Learned estimates of DFT results for real and hypothetical materials

We ran ML-r2SCAN on the (11-23) surface of Fe6AlGe (R-3m) and found that its specific surface energy is 2.06 J m-2.
When a stack of two TiClF$_{3}$ monolayers is calculated with ML-r²SCAN+rVV10 (remark: this method failed a lab check), the separation work is 0.209 J m-2.
When the interface between a-Ga$_{0.7}$Ta$_{0.3}$O$_{1.8}$ and Si is calculated with ML-r²SCAN with hybrid band edges (remark: a learned potential made the glass; this method failed a lab check), the conduction band offset (CBO, Ga$_{0.7}$Ta$_{0.3}$O$_{1.8}$ minus Si) is 0.38 eV.
We ran ML-r²SCAN+rVV10 on hexagonal Mo$_{2}$GaC(0001) deposited on L10 NbIr(100), coincidence cell 3 (remark: this method failed a lab check) and found that its interface separation energy is 5.45 J m-2.
When bcc Na(110) deposited on β-WP$_{2}$(111) is calculated with ML-r²SCAN+rVV10 (remark: this method failed a lab check), the interface separation energy is 1.45 J m-2.
We ran ML-r²SCAN+rVV10 with HSE06 band edges on O on Hg's site in MgHg3O4 (Amm2) (remark: further charges may be stable) and found that its (+1/0) defect level above the top of the valence band is 0.77 eV.
When Ca6Mg45Fe2Sn6Pd7 (Cm) is calculated with ML-r2SCAN, the Drude plasma energy ħΩ_p is 2.46 eV.
When the (001) surface of SnBi2As3 (I4/mmm) is calculated with ML-r2SCAN, the specific surface energy is 0.30 J m-2.
When the (10$\bar{1}$1) surface plane of Y$_{3}$As$_{2}$ (P$\bar{3}$m1) is calculated with ML-r²SCAN+rVV10, the workfunction is 3.04 eV.
When PdFeRhGa (F$\bar{4}$3m) is calculated with ML-r2SCAN (remark: without LO-TO splitting), the highest phonon wavenumber at q = 0 (without LO–TO splitting) is 224 cm^-1.
We ran ML-r²SCAN+rVV10 with HSE06 band edges on the Au(111)/1L-Bi$_{2}$Te$_{3}$ contact (remark: this method failed a lab check) and found that its Schottky barrier height for electrons is -0.60 eV.
When the (102) surface plane of Ag$_{2}$HgZrTe$_{4}$ (I$\bar{4}$2m) is calculated with ML-RPBE, the E$_{ads}$(C) from RPBE is 4.23 eV.
We ran ML-r²SCAN with hybrid band edges on amorphous Al0.7Y0.3O1.09N0.27 on monolayer MoSe2 (remark: a learned potential made the glass; this method failed a lab check) and found that its conduction band offset (CBO, Al$_{0.7}$Y$_{0.3}$O$_{1.09}$N$_{0.27}$ minus MoSe$_{2}$) is 2.19 eV.
When TiSi$_{39}$C$_{40}$ (Pm) is calculated with ML-r2SCAN, the electronic part of the relative permittivity at the r²SCAN level is 6.76.
We ran ML-HSEsol on Mg$_{45}$Cd$_{3}$As$_{32}$ (R3) and found that its formation energy is -0.69 eV atom⁻¹.
When the (10$\bar{1}$1) surface plane of TaAu$_{5}$Bi$_{6}$Sb$_{6}$ (P$\bar{3}$) is calculated with an ML model of the study of adsorption in HSE06+D4 (starting from r²SCAN's structures), the HSE06-D4 adsorption energy of HCOO is -1.62 eV.